# Surrogate-model predictions (not first-principles results)

KAlSi4O10 in P2/c was studied in ML-r2SCAN, where its vibrational free energy at 1000 K equals -146 meV/atom.

intermetallic Zn5Co6Pd9 in Pm-3m was studied in ML-r2SCAN, where its vibrational free energy at 1000 K equals -405 meV/atom.

Ag2CdGeSe4 in Pmn21 was studied in ML-r2SCAN, where its vibrational free energy at 1000 K equals -504 meV/atom.

MgIn2Te3S in P1 was studied in ML-r2SCAN+rVV10, where its vibrational free energy at 1000 K equals -470 meV/atom.

Within ML-r2SCAN+rVV10, SrTeSeCl10 in C2/c is found to have a vibrational free energy at 1000 K of -441 meV/atom.

Within ML-r2SCAN, La2CF2 in P-3m1 is found to have a vibrational free energy at 1000 K of -337 meV/atom.

Within ML-r2SCAN, V2O5 in P212121 is found to have a vibrational free energy at 1000 K of -194 meV/atom.

strontium cadmium gallium telluride (Sr2CdGa6Te12) in P2 was studied in ML-r2SCAN+rVV10, where its vibrational free energy at 1000 K equals -511 meV/atom.

gadolinium tungsten oxide (Gd2W4O15) in P-1 was studied in ML-r2SCAN, where its vibrational free energy at 1000 K equals -236 meV/atom.

lanthanum gold oxide (La3AuO6) in P-1 was studied in ML-r2SCAN, where its vibrational free energy at 1000 K equals -286 meV/atom.

Within ML-r2SCAN, intermetallic YPd3In2 in P63/mmc is found to have a vibrational free energy at 1000 K of -477 meV/atom.

CuFe(CO3)2 in Cm was studied in ML-r2SCAN+U, where its vibrational free energy at 1000 K equals -145 meV/atom.

Within ML-r2SCAN+U, Ge2NbWO6 in P21/c is found to have a vibrational free energy at 1000 K of -246 meV/atom.

dicesium disulfide in P-4c2 was studied in ML-r2SCAN+rVV10, where its vibrational free energy at 1000 K equals -535 meV/atom.

LiBiTe2 in Fdd2 was studied in ML-r2SCAN+rVV10, where its vibrational free energy at 1000 K equals -533 meV/atom.

CsIF6 in R3c was studied in ML-r2SCAN, where its vibrational free energy at 1000 K equals -410 meV/atom.

Within ML-r2SCAN+rVV10, yttrium tin lead selenide (Y4SnPbSe8) in R-3m is found to have a vibrational free energy at 1000 K of -482 meV/atom.

Within ML-r2SCAN, Ca4N2S in Cmcm is found to have a vibrational free energy at 1000 K of -291 meV/atom.

MgSnSe2 in P3m1 was studied in ML-r2SCAN+rVV10, where its vibrational free energy at 1000 K equals -460 meV/atom.

In(NH3)2Br in C2/c was studied in ML-r2SCAN+rVV10, where its vibrational free energy at 1000 K equals -37 meV/atom.

IrSiSe in P21/c was studied in ML-r2SCAN, where its vibrational free energy at 1000 K equals -306 meV/atom.

AgGeCSO3 in P21/c was studied in ML-r2SCAN+rVV10, where its vibrational free energy at 1000 K equals -262 meV/atom.

Within ML-r2SCAN, potassium metatitanate in Cmce is found to have a vibrational free energy at 1000 K of -298 meV/atom.

strontium calcium silicide (SrCaSi) in Pnma was studied in ML-r2SCAN, where its vibrational free energy at 1000 K equals -419 meV/atom.